Surrogate-model predictions for materials that may not exist

ML-r²SCAN+rVV10 predicts that a bilayer of TaPt2Se3 (remark: this method failed a lab check) has a work of separation W_sep of 0.38 J m-2.
ML-HSE06 gives CaLa2MoO6 in P1 an estimated bandgap energy of 2.0 eV.